formula & symmetry & case & method & remark & trap level E_t − E_v (+/0) [eV] \\
\hline
In4AsP3 & P-43m & N dopant on a P site & ML-DD-RSH-CAM & further charges may be stable & 0.0 \\
sodium niobium nitride NaNbN2 & R3 & native Na interstitial & ML-r2SCAN with HSE06 band edges & further charges may be stable & 2.8 \\
In2GeTe & I-42d & Ge-on-In antisite & ML-HSE06 & further charges may be stable & 0.5 \\
Bi2Se6O21 & P-1 & N on O's site & ML-HSE06 & further charges may be stable & 1.6 \\
magnesium lanthanum aluminum oxide MgLa2Al2O7 & I4/mmm & Zn dopant on a La site & ML-DD-RSH-CAM & further charges may be stable & 1.1 \\
SiO2 & P3221 & Se on Si's site & ML-HSE06 & further charges may be stable & 2.1 \\
BaB2Se4 & Cc & As on Se's site & ML-HSE06 & further charges may be stable & 0.8 \\
defect chalcopyrite zinc aluminum telluride & - & Pr dopant on a Zn site & ML-HSE06 & further charges may be stable; 4f levels left out & 1.9 \\